Rough figures, taken from calculations and perturbed at random.

The approximate r²SCAN (VASP, relaxed) prediction for the E_seg relative to the bulk of the boron dopant replacing silicon at site 1 of atomic plane 3 (coordinated by 4 Si) at the interface between silicon and amorphous Co0.50Si0.50, sample 4 is -0.24 eV.
The E_seg relative to the bulk that approximate r²SCAN (Ansatz, unrelaxed, k points: 2) assigns to an amorphous Ti0.33(Si,Ge)0.67 contact on Si0.5Ge0.5 (sample 2) with the Ge atom at site 3 of layer 1 (coordinated to 1 Ti, 2 Ge and 1 Si) replaced by Ga is about -0.2 eV.
System: B for Si in plane 1 (site 1, with 3 Ti and 3 Si as neighbours) at a contact of amorphous Ti0.50Si0.50 on Si, sample 11; functional: approximate HSE06 with spin–orbit coupling; E_seg relative to the bulk: -0.37 eV.
The approximate HSE06 with spin–orbit coupling prediction for the E_seg relative to the bulk of the Sn-doped a-Ti0.33(Si,Ge)0.67/Si0.5Ge0.5 interface (sample 2, dopant on Si site 2 in layer 1, coordination 1 Ti + 2 Ge + 2 Si) is about -0.24 eV.
With approximate HSE06 (Ansatz, unrelaxed), the E_seg relative to the bulk for P substituting for Ge in plane 3 (site 4, 3 Ge and 1 Si neighbors) at the a-Ti0.50(Si,Ge)0.50/Si0.5Ge0.5 interface, sample 4 is -0.24 eV.
Going by approximate r²SCAN (VASP, relaxed), the E_seg relative to the bulk for S substituted for Ge in an amorphous Ti0.50(Si,Ge)0.50 contact layer on Si0.5Ge0.5 (wide sample 7, site 15, 5 Ti and 1 Ge neighbors) should be about -3.2 eV.
Next is Se substituting for Ge in plane 4 (site 3, 1 Ge and 3 Si neighbors) at the a-Ti0.33(Si,Ge)0.67/Si0.5Ge0.5 interface, sample 4, where approximate HSE06 (VASP, unrelaxed, k points: 4) puts the E_seg relative to the bulk at -0.42 eV.
Approximate HSE06 with spin–orbit coupling puts the E_seg relative to the bulk for the Se dopant on the Si site coordinated to 5 Ti and 2 Ge in an amorphous Ti0.50(Si,Ge)0.50 contact layer on Si0.5Ge0.5 (site 15 of wide sample 9) (remark: the film changed) at about -2.18 eV.
For the B-doped a-Ti0.50Si0.50/Si contact (wide sample 8, dopant on Si site 3 in the film, next to 6 Ti + 1 Si), the approximate HSE06 with spin–orbit coupling E_seg relative to the bulk is about -0.30 eV.
Next is Sn_i in the a-Ti0.33Si0.67 layer of a contact to Si (site 2, coordination 2 Ti + 6 Si, sample 3), where approximate HSE06 with spin–orbit coupling puts the E_seg relative to the bulk at about 0.56 eV.
The predicted E_seg relative to the bulk for P for Si in plane 4 (site 2, with 1 Ge and 3 Si as neighbours) at a contact of amorphous Ti0.50(Si,Ge)0.50 on Si0.5Ge0.5, wide sample 3, using approximate HSE06 with spin–orbit coupling, is about -1.01 eV.
The approximate r²SCAN (VASP, relaxed) result for the E_seg relative to the bulk of C_i in the a-Ti0.50Ge0.50 layer of a contact to Ge (site 1, coordination 3 Ti + 1 Ge, sample 2) is about -0.4 eV.
We report the approximate HSE06 with spin–orbit coupling E_seg relative to the bulk for B_i in the a-Ti0.33(Si,Ge)0.67 layer of a contact to Si0.5Ge0.5 (site 2, coordination shell of 1 Ti, sample #4) as about -0.01 eV.
The E_seg relative to the bulk that approximate HSE06 with spin–orbit coupling assigns to Sb for Si in plane 4 (site 3, with 4 Si as neighbours) at a contact of amorphous Ti0.50Si0.50 on Si, sample 7 is about -0.61 eV.
